Estimates for ideal, clean interfaces

1. LuPd(110)/BaTe(100) interface: ML-predicted r2SCAN+rVV10 (remark: this method failed a lab check: work of separation) work of separation 1.1 J/m²